Surrogate-model predictions

* bixbyite Sc2O3, Te–C defect pair (Te_O–C_Sc): ML-HSE06 binding energy (positive if they attract) (C_Sc(-1) + Te_O(0) → C_Sc–Te_O(-1)) 2.47 eV
* o-HfO2 [Pca21], Li–B defect pair (Li_Hf–B_Hf): ML-HSE06 binding energy (positive if they attract) (between neutral defects) 1.52 eV
* monoclinic ZrO2 [P21/c], Be–W defect pair (Be_i–W_Zr): ML-HSE06 binding energy (positive if they attract) (W_Zr(+2) + Be_i(+2) → W_Zr–Be_i(+4)) -0.43 eV
* ZnO, defect pair of Cu substituting for Zn and K substituting for Zn: ML-predicted HSE06 binding energy (positive if they attract) (Fermi level at mid-gap) 0.19 eV